Wherever a method is named below, the value is a machine-learned estimate of what it would give, not a calculation or measurement. Some random noise has been added.

Here the bulk-to-interface transfer energy (dopant energy at the best interface site minus that in the semiconductor) for an interstitial Ru atom where GdSi meets Si(110) (remark: an idealized interface) is given by ML-predicted r2SCAN as -3.18 eV.
Within ML-predicted r2SCAN, the relaxed work of separation (impurity left on the energetically preferred surface) for Mo(110) deposited over B impurities at 4.6e14 cm⁻² on V-ended A15-type V3Si(001) (remark: not checked against measurements) comes to 4.7 J/m2.
If you need the interface segregation energy for a single Cu interstitial at the Ga/Si(110) interface (remark: an idealized interface), ML-predicted r2SCAN gives -1.52 eV.
Within ML-predicted HSE06, the overall cluster binding energy (all species neutral, positive when more stable than the fully separated parts) for the dopant-decorated vacancy CInV in Si (Fd-3m) comes to 2.41 eV.
For a single Mg atom replacing Zr next to a vacancy left by a missing O atom in ZrSiO4, ML-predicted HSE06 gives the neutral complex binding energy as about 6.29 eV.
Going by ML-predicted r2SCAN, the relaxed film-substrate work of separation for an overlayer of Tl(0001) on Ti-ended Ti2AlN(0001) (211 MAX structure) with 6.0e14 N atoms per square centimetre at the buried interface (remark: not checked against measurements) should be about 0.8 J/m2.
The ML-predicted r2SCAN data give the interface segregation energy (referenced to the dopant inside the semiconductor, negative if the best interface site attracts it) for interstitial Cu at the interface that Si(001) forms with Mo3Ge (A15) (remark: an idealized interface) as -1.49 eV.
For reference, the ML-predicted r2SCAN segregation energy (best interface site versus semiconductor bulk, negative values favour pile-up) for an interface between RhO2 and SiGe(001) containing a single Ni interstitial (remark: an idealized interface) is -1.7 eV.
The ML-predicted HSE06 functional places the pair binding energy (energy of the isolated neutral defects minus that of the neutral pair) for the Pd_i defect with F at an interstitial site as its nearest neighbour in 3C-SiC at 2.9 eV.
The relaxed work of adhesion that ML-predicted r2SCAN assigns to Os(0001) in contact with CaF2(111) (fluorite structure) across an interface containing 3.4e14 atoms/cm² of N (remark: not checked against measurements) is about 0.4 J/m2.
Note on Bi at a site normally held by Ge placed at the Y-on-Ge(111) interface (remark: an idealized interface): dopant segregation energy (positive if the dopant prefers the semiconductor interior to every interface site) with ML-predicted r2SCAN is -1.1 eV.
